Machine-learning estimates, not calculations

P-3m1 SiTe2(01-11) on Pnma Na2S5(011) by estimated r²SCAN+rVV10 (remark: this method failed a lab check: work of separation) → ideal work of separation 0.25 J/m²
P63/mmc V2GaC(0001) on Pm-3m TiRu(100) by estimated r²SCAN+rVV10 → ideal work of separation 5.12 J/m²
Zn(0001) on top of V<sub>2</sub>C(111) by estimated r²SCAN+rVV10 (remark: this method has passed no lab check, and failed one on pairs that react) → ideal work of separation 2.69 J/m²
Zn(0001) on top of Ni<sub>2</sub>Si(210) by estimated r²SCAN+rVV10 (remark: this method has passed no lab check, and failed one on pairs that react) → ideal work of separation 2.27 J/m²
cubic KCl(100)/orthorhombic CsS(011) by estimated r²SCAN+rVV10 → ideal work of separation 0.18 J/m²
Cmcm FeAl6(100) on I4/mcm Hf2Si(101) by estimated r²SCAN+rVV10 → ideal work of separation 3.53 J/m²
Ag(111) on NiGe(210) (MnP structure) by estimated r²SCAN+rVV10 (remark: this method has passed no lab check, and failed one on pairs that react) → ideal work of separation 1.88 J/m²
monoclinic Ni<sub>3</sub>Sn<sub>4</sub>(001)/fcc Al(100) by estimated r²SCAN+rVV10 → ideal work of separation 2.26 J/m²
cubic TaN(100)/α-MoB(001) by estimated r²SCAN+rVV10 → ideal work of separation 4.55 J/m²
orthorhombic Ca<sub>3</sub>VN<sub>3</sub>(001)/tetragonal AgAlS<sub>2</sub>(110) by estimated r²SCAN+rVV10 → ideal work of separation 1.51 J/m²
Im-3m Mo(100) on Fd-3m Ge(110) by estimated r²SCAN+rVV10 (remark: this method failed a lab check: work of separation) → ideal work of separation 3.71 J/m²
cubic InSb(110)/tetragonal Na<sub>2</sub>HgO<sub>2</sub>(001) by estimated r²SCAN+rVV10 → ideal work of separation 0.2 J/m²